Estimated by a model fitted to DFT

crystal  theory  remark  ideal work of separation [J/m^2]
P63/mmc Cd(0001) on Fm-3m Li2S(111)  ML-estimated r2SCAN+rVV10  this method failed a lab check: work of separation  0.39